Co(0001) on V-ended VB2(0001) (aluminium diboride structure) by ML-r2SCAN+rVV10 (remark: this method failed a lab check) -> ideal work of separation (W_sep) 5.3 J/m^2
scheelite-type HfGeO4(001) covered by CoAl(110) by ML-r2SCAN+rVV10 (remark: this method failed a lab check) -> ideal work of separation (W_sep) 1.4 J/m^2
orthorhombic perovskite-type LaScO3(100) covered by Al(001) by ML-r2SCAN+rVV10 (remark: this method failed a lab check) -> ideal work of separation (W_sep) 1.4 J/m^2
anti-CdI2-type Nb2C(0001) covered by Pt(111) by ML-r2SCAN+rVV10 (remark: this method failed a lab check) -> ideal work of separation (W_sep) 5.9 J/m^2
Ta-terminated TaN(10−12) (tungsten carbide type) covered by NiAl(110) by ML-r2SCAN+rVV10 (remark: this method failed a lab check) -> ideal work of separation (W_sep) 3.5 J/m^2
Sn(100) on HfSi2(101) (C49 structure) by ML-r2SCAN+rVV10 (remark: this method failed a lab check) -> ideal work of separation (W_sep) 1.5 J/m^2
lithium niobate-type LiTaO3(11−20) covered by Sb(0001) by ML-r2SCAN+rVV10 (remark: this method failed a lab check) -> ideal work of separation (W_sep) 0.3 J/m^2
Os(0001) on RhSi(110) (FeSi structure) by ML-r2SCAN+rVV10 (remark: this method failed a lab check) -> ideal work of separation (W_sep) 4.0 J/m^2